Machine-learning estimates, not calculations

We ran ML-estimated r2SCAN+rVV10 on Fd-3m PrMg2(111) on Fm-3m SrSe(100) (remark: this method failed a lab check: work of separation) and found that its separation work is 0.82 J/m².
When ScAl₃(110) [Pm3̄m] deposited on Cu₂SiS₃(010) [Cc] is calculated with ML-estimated r2SCAN+rVV10 (remark: this method failed a lab check: work of separation), the separation work is 1.63 J/m².